Estimates from a network trained on simulations for materials that may not exist

| Formula | Symmetry | Functional | Static dielectric constant |
|---|---|---|---|
| Au₆Hg₃Ti₃Cs₈S₁₆ | C2, No. 5 | ML-r²SCAN and r²SCAN+rVV10 | 8.6 |